Learned estimates of DFT results for possibly hypothetical materials (not simulated directly)

Calculations on La0.5Bi0.5Al0.5Sc0.5O3/KNbO3 on SrHfO3(001) with an ML model of a dielectric-dependent hybrid + spin-orbit coupling (remark: this method failed a lab check) yield an electron barrier from the first layer into the second of -1.42 eV.

Calculations on the C14 YRu₂(101̄0) surface with ML-r2SCAN yield a surface energy of 2.03 J/m².

Calculations on SiO₂-GeO₂-TiO₂-Al₂O₃ glass (33.2 mol% GeO₂, 25.7 mol% TiO₂ and 7 mol% Al₂O₃, balance SiO₂) with ML-r2SCAN (remark: a learned potential made the glass) yield a static dielectric constant of 7.01.

Calculations on P-6m2 MoP(10-11) on R-3c Al2O3(01-12) with ML-r²SCAN+rVV10 (remark: this method failed a lab check) yield a work of separation of 1.37 J/m².

With ML-r2SCAN, we obtain for La4Mg28Bi3Sb21 (Pmmn) a shear modulus of 26.4 GPa.

Calculations on Si₀.₇Ti₀.₃O₂ glass with ML-r2SCAN (remark: a learned potential made the glass) yield a formation energy of -2.94 eV/atom.

Calculations on orthorhombic Y₉Ge₂Se₄S₄ (Pmn2₁) with ML-r2SCAN yield an estimated band gap of 0.00 eV.

Calculations on C13H13ClO2 (P21) with ML-r²SCAN+rVV10 yield a hole mass of 9.5 m_e.